Machine-learning estimates, not calculations

crystal & functional & remark & result \\
\hline
cubic TiRu(111)/cubic LaCd(111) interface & estimated r2SCAN+rVV10 & - & work of separation (WoS) 3.28 J/m² \\
rhombohedral Bi(0001)/hexagonal LiO(0001) interface & estimated r2SCAN+rVV10 & this method failed a lab check: work of separation & work of separation (WoS) 0.41 J/m² \\
orthorhombic ZrTe₅(010)/L21 Co₂FeGa(111) interface & estimated r2SCAN+rVV10 & - & work of separation (WoS) 1.58 J/m² \\
orthorhombic CrSBr(001)/triclinic Te₃SeO₈(001) interface & estimated r2SCAN+rVV10 & - & work of separation (WoS) 0.19 J/m² \\
fcc Rh(100)/α-B₆O(10-11) interface & estimated r2SCAN+rVV10 & this method failed a lab check: work of separation & work of separation (WoS) 3.77 J/m² \\
Cu(001) on GeO2(101) (rutile structure) & estimated r2SCAN+rVV10 & this method failed a lab check: a work of adhesion's change between two substrates & interfacial cleavage energy 1.68 J/m² \\
cubic CoSi₂(110)/cubic NaBr(110) interface & estimated r2SCAN+rVV10 & this method failed a lab check: work of separation & work of separation (WoS) 0.46 J/m² \\
tetragonal SnO(001)/trigonal Sm₂O₂S(01-11) interface & estimated r2SCAN+rVV10 & - & work of separation (WoS) 0.37 J/m² \\
fcc Cu(100)/monoclinic HfZrO₄(10-2) [ferroelectric hafnia (210)] interface & estimated r2SCAN+rVV10 & this method failed a lab check: work of separation & work of separation (WoS) 1.21 J/m² \\
monoclinic HfO₂(10-1)/tetragonal Sr₃SiO₅(100) interface & estimated r2SCAN+rVV10 & - & work of separation (WoS) 1.98 J/m² \\
Pd(111)/rock salt-structured TaN(001) interface & estimated r2SCAN+rVV10 & this method has passed no lab check, and failed one on pairs that react & interfacial cleavage energy 3.83 J/m² \\
Pm-3m SrTl(110) on Pnma LaRhO3(001) & estimated r2SCAN+rVV10 & this method failed a lab check: work of separation & work of separation (WoS) 2.78 J/m² \\
tetragonal Ta₂Si(101)/rhombohedral LiRhO₂(10-14) interface & estimated r2SCAN+rVV10 & this method failed a lab check: work of separation & work of separation (WoS) 3.48 J/m² \\
cubic AgBr(100)/cubic CuI(100) interface & estimated r2SCAN+rVV10 & - & work of separation (WoS) 0.58 J/m² \\
trigonal Er₂O₂Se(0001)/orthorhombic Y₃TaO₇(110) interface & estimated r2SCAN+rVV10 & - & work of separation (WoS) 2.18 J/m² \\
tetragonal Ti₂N(110)/hexagonal Ta₂AlC(0001) interface & estimated r2SCAN+rVV10 & - & work of separation (WoS) 4.2 J/m² \\
cubic Ge(110)/tetragonal ZnSiAs₂(110) interface & estimated r2SCAN+rVV10 & - & work of separation (WoS) 2.12 J/m² \\
cubic YSb(100)/tetragonal BaTiO₃(100) interface & estimated r2SCAN+rVV10 & this method failed a lab check: work of separation & work of separation (WoS) 1.08 J/m² \\
tetragonal ZnSnP₂(100)/cubic GaAs(100) interface & estimated r2SCAN+rVV10 & - & work of separation (WoS) 1.71 J/m² \\
C2/c SnNb2O6(100) on C2/m Ca3V2O8(100) & estimated r2SCAN+rVV10 & - & work of separation (WoS) 0.36 J/m² \\
cubic LaRu₂(110)/fcc Pt(110) interface & estimated r2SCAN+rVV10 & - & work of separation (WoS) 5.06 J/m² \\
tetragonal NbP(001)/tetragonal Mo₅Si₃(100) interface & estimated r2SCAN+rVV10 & - & work of separation (WoS) 4.57 J/m² \\
hexagonal Ho(10-10)/orthorhombic NiSi(011) interface & estimated r2SCAN+rVV10 & - & work of separation (WoS) 3.92 J/m² \\
cubic HoTl(110)/face-centered cubic Ni(110) interface & estimated r2SCAN+rVV10 & - & work of separation (WoS) 3.46 J/m² \\